Within ML-r²SCAN+U and HSE06, AmLa4LiO8 [Cmmm, #65] is found to have a frequency of the highest polar LO mode of 618 cm-1.